{"formula": "amorphous Nb–Ga–Ge–S (28 at.% Nb, 21 at.% Ga, 19 at.% Ge and 32 at.% S)", "xc": "ML-r²SCAN+D3", "remark": "a learned potential made the glass", "formation energy [eV/atom]": -1.00}
{"formula": "amorphous Ge96Sc4 oxynitride with 36% N", "xc": "ML-DFT-r2SCAN", "remark": "a learned potential made the glass", "formation energy [eV/atom]": -1.52}
{"formula": "amorphous Si-Mg-O-N (cation ratio Si:Mg = 80:20, N/(N+O) = 0.38)", "xc": "ML-DFT-r2SCAN", "remark": "a learned potential made the glass", "formation energy [eV/atom]": -2.13}
{"formula": "amorphous Ge–Sb–Te–Se (6 at.% Ge, 1 at.% Sb, 89 at.% Te and 4 at.% Se)", "xc": "ML-r²SCAN+D3", "remark": "a learned potential made the glass", "formation energy [eV/atom]": 0.10}
{"formula": "amorphous Ga–Ge–Sb–S (6 at.% Ga, 5 at.% Ge, 3 at.% Sb and 86 at.% S)", "xc": "ML-r²SCAN+D3", "remark": "a learned potential made the glass", "formation energy [eV/atom]": -0.08}
{"formula": "amorphous Si57Ca27La16 oxide", "xc": "ML-DFT-r2SCAN", "remark": "a learned potential made the glass", "formation energy [eV/atom]": -3.20}
{"formula": "amorphous AlYSiOx (Al:Y:Si = 65:25:10)", "xc": "ML-DFT-r2SCAN", "remark": "a learned potential made the glass", "formation energy [eV/atom]": -3.29}
{"formula": "amorphous SiYSrOx (Si:Y:Sr = 73:16:11)", "xc": "ML-DFT-r2SCAN", "remark": "a learned potential made the glass", "formation energy [eV/atom]": -3.11}
{"formula": "amorphous SiAlScOx (Si:Al:Sc = 35:34:31)", "xc": "ML-DFT-r2SCAN", "remark": "a learned potential made the glass", "formation energy [eV/atom]": -3.21}
{"formula": "amorphous Y-Ga-O-N (cation ratio Y:Ga = 56:44, N/(N+O) = 0.25)", "xc": "ML-DFT-r2SCAN", "remark": "a learned potential made the glass", "formation energy [eV/atom]": -2.53}
{"formula": "amorphous Si78Sr13La9 oxynitride with 14% N", "xc": "ML-DFT-r2SCAN", "remark": "a learned potential made the glass", "formation energy [eV/atom]": -2.75}
{"formula": "amorphous Se68La32 oxide", "xc": "ML-DFT-r2SCAN", "remark": "a learned potential made the glass", "formation energy [eV/atom]": -2.12}
{"formula": "amorphous Mg68Al27As5 oxide", "xc": "ML-DFT-r2SCAN", "remark": "a learned potential made the glass", "formation energy [eV/atom]": -2.85}
{"formula": "amorphous Ge–Te–S (24 at.% Ge, 34 at.% Te and 42 at.% S)", "xc": "ML-r²SCAN+D3", "remark": "a learned potential made the glass", "formation energy [eV/atom]": -0.12}
{"formula": "amorphous yttrium aluminum oxide (Al/(Y+Al) = 0.27)", "xc": "ML-DFT-r2SCAN", "remark": "a learned potential made the glass", "formation energy [eV/atom]": -3.47}
{"formula": "amorphous Se83Mg17 oxide", "xc": "ML-DFT-r2SCAN", "remark": "a learned potential made the glass", "formation energy [eV/atom]": -1.65}
{"formula": "amorphous As–Sb–S (30 at.% As, 11 at.% Sb and 59 at.% S)", "xc": "ML-r²SCAN+D3", "remark": "a learned potential made the glass", "formation energy [eV/atom]": -0.09}
{"formula": "amorphous Ga–Si–As (16 at.% Ga, 10 at.% Si and 74 at.% As)", "xc": "ML-r²SCAN+D3", "remark": "a learned potential made the glass", "formation energy [eV/atom]": -0.25}
{"formula": "amorphous Ga–As–S (32 at.% Ga, 19 at.% As and 49 at.% S)", "xc": "ML-r²SCAN+D3", "remark": "a learned potential made the glass", "formation energy [eV/atom]": -0.50}
{"formula": "amorphous Ta-Si-O-N (cation ratio Ta:Si = 54:46, N/(N+O) = 0.32)", "xc": "ML-DFT-r2SCAN", "remark": "a learned potential made the glass", "formation energy [eV/atom]": -2.22}
{"formula": "amorphous As–S (27 at.% As and 73 at.% S)", "xc": "ML-r²SCAN+D3", "remark": "a learned potential made the glass", "formation energy [eV/atom]": 0.00}
{"formula": "amorphous YAlSiOx (Y:Al:Si = 49:41:10)", "xc": "ML-DFT-r2SCAN", "remark": "a learned potential made the glass", "formation energy [eV/atom]": -3.44}
{"formula": "amorphous As21Ge9Se36S34", "xc": "ML-r²SCAN+D3", "remark": "a learned potential made the glass", "formation energy [eV/atom]": -0.07}
{"formula": "amorphous Ga–As–Se (20 at.% Ga, 34 at.% As and 46 at.% Se)", "xc": "ML-r²SCAN+D3", "remark": "a learned potential made the glass", "formation energy [eV/atom]": -0.25}
{"formula": "amorphous Ge–Te–Se (69 at.% Ge, 24 at.% Te and 7 at.% Se)", "xc": "ML-r²SCAN+D3", "remark": "a learned potential made the glass", "formation energy [eV/atom]": 0.04}
{"formula": "amorphous La37Y32Si31 oxide", "xc": "ML-DFT-r2SCAN", "remark": "a learned potential made the glass", "formation energy [eV/atom]": -3.47}
{"formula": "amorphous Al51Si28Sc21 oxide", "xc": "ML-DFT-r2SCAN", "remark": "a learned potential made the glass", "formation energy [eV/atom]": -3.18}
{"formula": "amorphous Al66Si34 oxynitride with 10% N", "xc": "ML-DFT-r2SCAN", "remark": "a learned potential made the glass", "formation energy [eV/atom]": -2.83}
{"formula": "amorphous Si-Sr-Ti-O-N (cation ratio Si:Sr:Ti = 67:18:15, N/(N+O) = 0.1)", "xc": "ML-DFT-r2SCAN", "remark": "a learned potential made the glass", "formation energy [eV/atom]": -2.83}
{"formula": "amorphous AlLaSiTiOx (Al:La:Si:Ti = 48:31:11:10)", "xc": "ML-DFT-r2SCAN", "remark": "a learned potential made the glass", "formation energy [eV/atom]": -3.33}
{"formula": "amorphous MgSiTiOx (Mg:Si:Ti = 51:42:7)", "xc": "ML-DFT-r2SCAN", "remark": "a learned potential made the glass", "formation energy [eV/atom]": -2.95}
{"formula": "amorphous SiYTaAlOx (Si:Y:Ta:Al = 60:30:8:2)", "xc": "ML-DFT-r2SCAN", "remark": "a learned potential made the glass", "formation energy [eV/atom]": -3.18}